# Neural-network predictions (not first-principles results)

Calculations on Mg and Sr on each other's sites in SrMg2Pd [Cmcm] (charge: 0) with ML-r²SCAN yield an energy cost of swapping two nearby atoms of 1.3 eV.
Calculations on the Y–Hf exchange defect in Y2Hf4O11 [C2/m, no. 12] (charge: 0) with ML-r²SCAN yield an energy cost of swapping two nearby atoms of 1.0 eV.
With ML-r²SCAN, we obtain for the P–Hg exchange defect in HgP2 [P21/c, no. 14] (charge: 0) an energy cost of swapping two nearby atoms of 2.0 eV.
Calculations on the Y–Ta exchange defect in Y4Ta2O11 [P-1, no. 2] (charge: 0) with ML-r²SCAN yield an energy cost of swapping two nearby atoms of 1.8 eV.
Calculations on the Ga–Si exchange defect in Sc3GaSi3 [C2/m, no. 12] (charge: 0) with ML-r²SCAN yield an energy cost of swapping two nearby atoms of 0.2 eV.
With ML-r2SCAN+rVV10, we obtain for the Pd–Y exchange defect in Y7Pd2Se2 [Imm2, no. 44] (charge: 0) an energy cost of swapping two nearby atoms of 2.6 eV.
With ML-r²SCAN, we obtain for the V–Cr exchange defect in TiTa2VCr5 [P-3m1, no. 164] (charge: 0) an energy cost of swapping two nearby atoms of -0.1 eV.
Calculations on the Hg–Tl exchange defect in Li2HgTl [P4/mmm, no. 123] (charge: 0) with ML-r²SCAN yield an energy cost of swapping two nearby atoms of 0.1 eV.
With ML-r²SCAN, we obtain for the Ca–In exchange defect in Ca6InN5 [P63/mcm, no. 193] (charge: 0) an energy cost of swapping two nearby atoms of 2.3 eV.
Calculations on the H–Tl exchange defect in C32H36N8O2Tl2 [P-1, no. 2] (charge: 0) with ML-r²SCAN yield an energy cost of swapping two nearby atoms of 1.2 eV.
With ML-r²SCAN, we obtain for the In–Pd exchange defect in Pd5In3 [Pbam, no. 55] (charge: 0) an energy cost of swapping two nearby atoms of 1.1 eV.
Calculations on the B–Al exchange defect in Nb2AlB6 [P6/mmm, no. 191] (charge: 0) with ML-r²SCAN yield an energy cost of swapping two nearby atoms of 4.0 eV.
With ML-r²SCAN, we obtain for the Mg–Pt exchange defect in Ba3Y2Mg2PtO10 [C2/m, no. 12] (charge: 0) an energy cost of swapping two nearby atoms of 1.1 eV.
Calculations on the B–Sc exchange defect in ScAl2B4 [R-3m, no. 166] (charge: 0) with ML-r²SCAN yield an energy cost of swapping two nearby atoms of 7.3 eV.
Calculations on the Ni–O exchange defect in nickel sesquioxide [P6/mmm, no. 191] (charge: 0) with ML-r²SCAN yield an energy cost of swapping two nearby atoms of 7.1 eV.
With ML-r2SCAN+rVV10, we obtain for Ag and Sb on each other's sites in SiAgSb2 [P4/nmm] (charge: 0) an energy cost of swapping two nearby atoms of 0.9 eV.
With ML-r²SCAN, we obtain for the Be–Au exchange defect in Au2Be [Pnma, no. 62] (charge: 0) an energy cost of swapping two nearby atoms of 1.3 eV.
With ML-r²SCAN, we obtain for the Sn–Lu exchange defect in LuNiSn2 [Pnma, no. 62] (charge: 0) an energy cost of swapping two nearby atoms of 2.1 eV.
Calculations on the Mg–Hf exchange defect in Hf2MgAg3 [Pmmn, no. 59] (charge: 0) with ML-r²SCAN yield an energy cost of swapping two nearby atoms of 0.3 eV.
Calculations on the B–Ga exchange defect in In7Ga7B2As16 [P4/n, no. 85] (charge: 0) with ML-r²SCAN yield an energy cost of swapping two nearby atoms of 1.1 eV.
Calculations on the O–H exchange defect in Cd3O(OH)4 [P-3m1, no. 164] (charge: 0) with ML-r²SCAN yield an energy cost of swapping two nearby atoms of 3.4 eV.
With ML-r²SCAN, we obtain for In and Zr on each other's sites in In2CrZr2S6 [C2/m] (charge: 0) an energy cost of swapping two nearby atoms of 1.4 eV.
With ML-r²SCAN, we obtain for Mg and N on each other's sites in LaMg3N3 [P2/c] (charge: 0) an energy cost of swapping two nearby atoms of 6.1 eV.
With ML-r2SCAN+U, we obtain for the Al–V exchange defect in AlV4O10 [Pmm2, no. 25] (charge: 0) an energy cost of swapping two nearby atoms of 0.1 eV.
With ML-r²SCAN, we obtain for the Np–Zn exchange defect in Ba2ZnNpO6 [Fm-3m, no. 225] (charge: 0) an energy cost of swapping two nearby atoms of 2.3 eV.
Calculations on the Ca–Ga exchange defect in Ca3Ga2N4 [C2/c, no. 15] (charge: 0) with ML-r²SCAN yield an energy cost of swapping two nearby atoms of 3.4 eV.
Calculations on Pd and Ga on each other's sites in Pd6Ga2P [P-62m] (charge: 0) with ML-r²SCAN yield an energy cost of swapping two nearby atoms of 1.7 eV.
With ML-r²SCAN, we obtain for the Fe–Ta exchange defect in TaTi3Cr3FeO5 [I4/m, no. 87] (charge: 0) an energy cost of swapping two nearby atoms of 1.1 eV.
With ML-r²SCAN, we obtain for Si and Ga on each other's sites in Ba2SiGa2 [C2/m] (charge: 0) an energy cost of swapping two nearby atoms of 0.2 eV.
With ML-r²SCAN, we obtain for the F–O exchange defect in apatite-type Sr5(PO4)3F (charge: 0) an energy cost of swapping two nearby atoms of 3.1 eV.
Calculations on the Ag–As exchange defect in silver hexafluoroarsenate [Fm-3m, no. 225] (charge: 0) with ML-r²SCAN yield an energy cost of swapping two nearby atoms of 4.9 eV.
Calculations on Ge and Na on each other's sites in Na5Ge2O12 [C2/m] (charge: 0) with ML-r²SCAN yield an energy cost of swapping two nearby atoms of 2.8 eV.